Surrogate-model predictions

1. α-quartz SiO2 (P3221), Ga on Si's site next to Na on Si's site: estimated HSE06 (remark: shallow levels aren't counted) (-/2-) charge transition level above the VBM 3.01 eV
2. 4H-SiC, interstitial N atom paired with an interstitial Cr atom: ML-estimated HSE06 (remark: shallow levels aren't counted) (+/0) charge transition level above the VBM 1.98 eV